Estimates, from a fitted model

For each compound: ML-estimated highest phonon frequency [cm⁻¹]; ML-estimated melting point [kelvin]; ML-estimated Debye temperature [kelvins]
Ho12Pr2Sm7, 144 1307 160
Yb2ZnS4, 347 1749 260
Pb0.4Sn0.4In0.2Te0.5N0.5, 519 952 180
Na2SnF6 (sodium hexafluorostannate(IV)), 604 980 310
Tl3PS3, 468 641 120
Li8Sm7O10 (Cmmm), 555 1706 410
Cl6In2K2, 282 592 170
FeGeO6Sr2, 711 1669 490
Cu2GeO4Zn, 750 1254 330
CuNTi2, 578 1817 500
CoMoO4Sn, 763 1246 300
Li3Eu2CdSbAs2, 295 1349 250
Br24Ho2La3Rb9, 190 955 140
CaCl8Nb2O2, 752 643 210
Hf0.29Zr0.71SiO4, 1023 2186 670
Na0.94Rb0.06F, 281 1179 450
Mn2RhGe2, 298 1376 340
Al3Bi4NdO12, 796 1463 360
C2DyNi2, 886 1858 410
Fe0.8Ni0.2As, 324 1203 400
C3ORbS3, 1851 557 190
GeN4PtRb2Sr2, 851 1384 250
Cl9Rb3Sc2, 339 975 210
BaS9Se3Sn (P-6c2), 438 724 190